Surrogate-model predictions

| Formula | Method | Remark | Work of separation [J/m²] |
|---|---|---|---|
| BaSnO$_3$(100) [Pm$\bar{3}$m] with a Pt$_3$Ge(101) [I4/mcm] overlayer | ML-r2SCAN+rVV10 | this method failed a lab check: work of separation | 1.7 |
| R3̄m LiCoO₂(101̄4) with a Fd3̄m Si(110) overlayer | ML-r2SCAN+rVV10 | - | 1.7 |
| V(100) [Im$\bar{3}$m] with a W(110) [Im$\bar{3}$m] overlayer | ML-r2SCAN+rVV10 | - | 5.1 |
| AlTi$_4$N$_3$(0001) [P6$_3$/mmc] with a Mo(110) [Im$\bar{3}$m] overlayer | ML-r2SCAN+rVV10 | - | 5.8 |